These calculated values have been blurred a little, so none is exact.

This section concerns a Sc dopant on a Si site paired with a Si vacancy in 4H-carborundum (remark: Sc_Si–v_Si(-1) can rearrange into a lower defect; Sc_Si–v_Si can rearrange into a lower defect; v_Si can rearrange into a lower defect), whose association energy for (Sc_Si-V_Si)^{1-} from Sc_Si^{1-} + V_Si^{0} (energy cost of separating the pair) in approximate HSE is about 0.5 eV.
The approximate r2SCAN+rVV10 with HSE06 band edges ΔEv (GeS relative to TeO3) for Pnma GeS(001) on R-3c TeO3(01-12) is about 2.3 eV.
Property: transition level ε(1+/3-) measured from the VBM; system: a Nb dopant on a Hf site paired with a Hf vacancy in monoclinic hafnium dioxide (remark: the host may rearrange around Nb_Hf–v_Hf(+1); Nb_Hf–v_Hf can rearrange into a lower defect); approximate PBE0 value: about 1.81 eV.
We consider a substitutional Mg impurity paired with the H interstitial in diamond (carbon) (remark: at or just beyond a band edge in HSE06), for which the approximate HSE transition level ε(2+/1+) measured from the VBM is about 0.03 eV.
